Estimates for ideal, clean interfaces

Formula	Functional	Remark	Result
P63/mmc Cr2AlC(0001) on R-3c Ni3C(01-12)	ML-estimated r²SCAN+rVV10	-	work of interfacial separation 4.9 J/m²
Mo(111) grown on InVO4(010)	ML-estimated r²SCAN+rVV10	this method failed a lab check: work of separation	work of interfacial separation 2.1 J/m²
In2O3(11−20) (corundum type) covered by Ag(111)	ML-estimated r²SCAN+rVV10	this method failed a lab check: a work of adhesion's change between two substrates	work of separation (WoS) 1.1 J/m²
Immm Nb3B4(001) on P-4m2 AlGaAs2(112) [zincblende (110)]	ML-estimated r²SCAN+rVV10	this method failed a lab check: work of separation	work of interfacial separation 2.7 J/m²
Ac(100) grown on Al(110)	ML-estimated r²SCAN+rVV10	-	work of interfacial separation 2.2 J/m²
NiS(02-21) grown on CoPt(001)	ML-estimated r²SCAN+rVV10	-	work of interfacial separation 3.3 J/m²
ScPd3(100) grown on BaCu2O2(101)	ML-estimated r²SCAN+rVV10	this method failed a lab check: work of separation	work of interfacial separation 1.5 J/m²
Be(0001) grown on LaGaO3(100)	ML-estimated r²SCAN+rVV10	this method failed a lab check: work of separation	work of interfacial separation 1.4 J/m²
CuAu(110) grown on Mo(110)	ML-estimated r²SCAN+rVV10	-	work of interfacial separation 4.1 J/m²
VB(111) grown on Ni3B(010)	ML-estimated r²SCAN+rVV10	-	work of interfacial separation 5.4 J/m²
BaPd(111) grown on Ni3Sn4(100)	ML-estimated r²SCAN+rVV10	-	work of interfacial separation 2.1 J/m²
BaZrO3(110) grown on InTaO4(110)	ML-estimated r²SCAN+rVV10	-	work of interfacial separation 1.9 J/m²
Ti(0001) grown on Sb2Te3(0001)	ML-estimated r²SCAN+rVV10	this method failed a lab check: work of separation	work of interfacial separation 2.2 J/m²
PtS(101) grown on Sr3Sn2O7(100)	ML-estimated r²SCAN+rVV10	-	work of interfacial separation 0.7 J/m²
MnP-structured PtSi(111) covered by Ir(111)	ML-estimated r²SCAN+rVV10	this method has passed no lab check, and failed one on pairs that react	work of separation (WoS) 3.6 J/m²
Pbam Ru5Si3(010) on I41/a SrWO4(001)	ML-estimated r²SCAN+rVV10	this method failed a lab check: work of separation	work of interfacial separation 0.9 J/m²